Surrogate-model predictions

Compound; Case; Functional; Neutral complex dissociation energy [eV]
α-quartz SiO2; As_O-Zr_Si pair; ML-HSE06; 0.44